{"compound": "Ca3UAs4", "space_group": "No. 13", "method": "ML-r2SCAN meta-GGA", "predicted SOC-corrected band gap [eV]": 0.66}
{"compound": "AcAl5O9", "space_group": "No. 14", "system": "at 300 K", "method": "ML-r2SCAN meta-GGA", "phonon thermal conductivity (κph) [W/m-K]": 5.0}
{"compound": "Al3GaP4", "space_group": "No. 215", "system": "Mg substituting for Al (Mg_Al), in the growth that favours it most", "method": "ML-r2SCAN with HSE06 band edges", "remark": "further charges may be stable", "charge-state -1 formation energy (EF at the VB maximum) [eV]": 1.87}
{"compound": "Li2Ba2(O2)3", "space_group": "P-1", "method": "ML-r2SCAN meta-GGA", "hole eff. mass (c direction) [m_0]": 3.3}
{"compound": "Sc2IrPt3Si4", "space_group": "No. 115", "method": "ML-r2SCAN meta-GGA", "unscreened Drude ħω_p [eV]": 4.28}
{"compound": "YCo9Ni3Sn8Rh27", "space_group": "No. 139", "method": "ML-r2SCAN meta-GGA", "ρ [g cm⁻³]": 10.8}
{"compound": "calcium digermanide", "space_group": "No. 71", "method": "ML-r2SCAN meta-GGA", "ρλ [×10⁻¹⁶ Ω m²]": 16.5}
{"compound": "K3Ce3MgSe8", "space_group": "No. 166", "method": "ML-r2SCAN+rVV10", "spin polarization of the current [%]": 100}
{"compound": "TiZn3Co5Au8", "space_group": "No. 40", "method": "ML-r2SCAN meta-GGA", "logarithmic derivative of the magnetic moment with respect to volume": 0.66}
{"compound": "Fe8Ga3O16", "space_group": "No. 36", "method": "ML-r2SCAN+U", "largest site-resolved magnetic moment [Bohr magnetons]": 4.0}
{"compound": "Cu4Ge2Bi7Te6", "space_group": "No. 166", "method": "ML-r2SCAN+rVV10", "lowest plasma frequency ωp [eV]": 1.38}
{"compound": "CaHfSb2", "space_group": "No. 166", "method": "ML-r2SCAN+rVV10", "g(EF) [per eV per atom]": 0.171}
{"compound": "Y5IrAg4", "space_group": "No. 123", "method": "ML-r2SCAN meta-GGA", "ΔHf (incl. SOC) [eV atom⁻¹]": -0.44}
{"compound": "Al4Ga6C5", "space_group": "No. 8", "method": "ML-r2SCAN meta-GGA", "specific heat at constant volume at 298 K [J/g·K]": 0.484}
{"compound": "FrCeSe2F", "space_group": "No. 11", "method": "ML-r2SCAN+rVV10 shifted to the HSE06 gap", "absorption threshold for vertical transitions at α = 1 μm⁻¹ [eV]": 2.08}
{"compound": "Ge31S6Sb43Te20 glass", "method": "ML-r2SCAN+rVV10", "remark": "a learned potential made the glass", "average bond length [Å]": 2.719}
{"compound": "K15Ga7Zn8O27(NH)(OH)F3", "space_group": "No. 1", "method": "ML-HSE06 hybrid DFT", "predicted minimum direct energy gap [eV]": 3.71}
{"compound": "Ba5Ge2N6", "space_group": "No. 19", "system": "La substituting for Ba (La_Ba)", "method": "ML-r2SCAN, against HSE06's band edges", "deepest defect transition level, from the nearer of the VBM and CBM [eV]": 0.358}
{"compound": "SrY3Rh8", "space_group": "No. 160", "method": "ML-r2SCAN meta-GGA", "DOS(EF) (with SOC) [per eV per atom]": 0.602}
{"compound": "LaY2Ga3Pt3", "space_group": "No. 38", "method": "ML-r2SCAN meta-GGA", "unscreened Drude ħω_p [eV]": 3.82}
{"compound": "Pr2NbSbO8", "space_group": "No. 119", "method": "ML-r2SCAN meta-GGA", "remark": "4f levels left out", "r2SCAN band gap without spin-orbit coupling [eV]": 3.98}
{"compound": "Ca2IrPd3Sn4", "space_group": "P-4m2", "method": "ML-r2SCAN meta-GGA", "elastic stiffness C33 [GPa]": 131}
{"compound": "Y2As2Sn", "space_group": "No. 162", "method": "ML-r2SCAN meta-GGA", "intensity reflection coefficient at 450 nm [%]": 43.1}
{"compound": "In4Ga2Ni3Ir3", "space_group": "No. 31", "method": "ML-r2SCAN meta-GGA", "worst-axis resistivity scaling figure of merit ρ0 × λ [×10⁻¹⁶ Ω m²]": 32.2}